| compound | space group | case | theory | work function φ [eV] |
|---|---|---|---|---|
| RuTi2 | I4/mmm | (110) slab | ML-r²SCAN | 4.4 |